Machine-learning estimates, not calculations

{"compound": "Os(0001) on CuAl2(110)", "method": "ML-estimated r²SCAN+rVV10", "work of separation [J/m²]": 4.9}
{"compound": "FePt(001) on Pd(111)", "method": "ML-estimated r²SCAN+rVV10", "work of separation [J/m²]": 4.48}
{"compound": "RhSi(110) on tetragonal MoO2(100)", "method": "ML-estimated r²SCAN+rVV10", "work of separation [J/m²]": 1.23}
{"compound": "P63/mmc Dy(10-10) on I4/mcm Hf2Ge(112)", "method": "ML-estimated r²SCAN+rVV10", "work of separation [J/m²]": 2.78}
{"compound": "Ti2O(0001) on δ-NbN(100)", "method": "ML-estimated r²SCAN+rVV10", "work of separation [J/m²]": 3.88}
{"compound": "tetragonal MoO2(101) on AlP(110)", "method": "ML-estimated r²SCAN+rVV10", "remark": "this method failed a lab check: work of separation", "work of separation [J/m²]": 1.35}
{"compound": "PdP2O6(010) on PbSe(100)", "method": "ML-estimated r²SCAN+rVV10", "work of separation [J/m²]": 0.52}
{"compound": "SrGa4(103) on Ta3B2(111)", "method": "ML-estimated r²SCAN+rVV10", "work of separation [J/m²]": 2.84}
{"compound": "LaTe(100) on YSi(111)", "method": "ML-estimated r²SCAN+rVV10", "work of separation [J/m²]": 1.32}
{"compound": "P63/mmc Hf(0001) on P-3m1 Ge2As2Te5(0001)", "method": "ML-estimated r²SCAN+rVV10", "remark": "this method failed a lab check: work of separation", "work of separation [J/m²]": 2.09}
{"compound": "V3B4(001) on La2O2Te(103)", "method": "ML-estimated r²SCAN+rVV10", "remark": "this method failed a lab check: work of separation", "work of separation [J/m²]": 1.67}
{"compound": "Cd(10-11) on Fe(110)", "method": "ML-estimated r²SCAN+rVV10", "work of separation [J/m²]": 2.71}